Estimates from a network trained on simulations for known or invented materials.

When the interface of InxAl1−xAs (x = 0.5625) with InAs1−xPx (x = 0.75), coherently strained to (001)-oriented InP is calculated with ML-HSE06+SOC (remark: this method failed a lab check), the conduction-band offset (InAs0.25P0.75 minus In0.5625Al0.4375As) is -0.3 eV.

We ran ML-HSE06+SOC on Zn0.6875Cd0.3125Se/Zn0.8125Cd0.1875Se0.5625Te0.4375 on Zn0.875Cd0.125Se(001) (remark: this method failed a lab check) and found that its conduction-band offset (Zn0.8125Cd0.1875Se0.5625Te0.4375 minus Zn0.6875Cd0.3125Se) is 0.4 eV.